These calculated values have been blurred a little, so none is exact.

Within approximate HSE06, the (1+/0) charge transition level below the CBM for N on O's site next to Ta on Sn's site in rutile SnO2 (P42/mnm) comes to 1.2 eV.
For the (1−/3−) charge transition level below the CBM for strontium on the hafnium site complexed with lanthanum on the hafnium site in polar orthorhombic hafnia (Pca2₁, no. 29), the approximate HSE06 value is about 4.7 eV.
The table lists the approximate HSE06 (2−/3−) charge transition level below the CBM for a missing boron atom complexed with beryllium on the boron site in cubic boron arsenide (F4̄3m, no. 216) as 0.2 eV.
The entry for Ca on Ga's site next to Li on Ga's site in wurtzite GaN (P63mc) records the approximate HSE06 (2−/3−) charge transition level below the CBM as about 1.41 eV.
Based on approximate HSE06, the (2−/3−) charge transition level below the CBM for a missing oxygen atom complexed with hafnium on the lanthanum site in A-lanthana is estimated at about 0.2 eV.
Density functional theory with approximate HSE06 puts the (1−/3−) charge transition level below the CBM for a missing tin atom complexed with potassium on the tin site in alpha-tin monoxide (P4/nmm, no. 129) (remark: the host may rearrange around K_Sn–v_Sn(-1); at or just beyond a band edge in HSE06) at about 0.51 eV.
Estimated (0/2−) charge transition level below the CBM for zinc on the aluminum site complexed with oxygen on the nitrogen site in w-aluminum nitride (remark: at or just beyond a band edge in HSE06) (approximate PBE0): about 0.40 eV.
For the (0/1−) charge transition level below the CBM of a missing oxygen atom complexed with magnesium on the hafnium site in HZO (Pc, no. 7, alloy with ordered site occupancy), approximate HSE06 yields about 1.49 eV.
Property: (2−/3−) charge transition level below the CBM; system: a missing lanthanum atom complexed with fluorine on the oxygen site in A-lanthana (remark: F_O–v_La can rearrange into a lower defect); approximate HSE06 value: about 0.4 eV.
For the (1−/3−) charge transition level below the CBM for yttrium on the zirconium site complexed with tantalum on the hafnium site in HZO (Pc, no. 7, alloy with ordered site occupancy) (remark: some electrons of Ta_Hf–Y_Zr(-3) may be the host's own), the approximate HSE06 value is about 0.50 eV.
If you need the (0/1−) charge transition level below the CBM for magnesium on the silicon site complexed with hafnium on the silicon site in beta-silicon nitride, approximate HSE06 gives 5.88 eV.
The (0/1−) charge transition level below the CBM that approximate HSE06 assigns to carbon on the nitrogen site complexed with boron on the aluminum site in wurtzite aluminum nitride is about 3.39 eV.
Evaluating the (3+/2+) charge transition level below the CBM for O on N's site next to a vacancy of N in BN (F-43m) (remark: O_N–v_N can rearrange into a lower defect; at or just beyond a band edge in HSE06) with approximate PBE0 gives about 6.23 eV.
When Ge on Y's site next to Ge on Y's site in cubic Y2O3 (Ia-3) is treated with approximate HSE06, the (0/2−) charge transition level below the CBM is 1.4 eV.
Approximate HSE06 puts the (0/1−) charge transition level below the CBM for Mg on C's site in C (Fd-3m) at 3.5 eV.
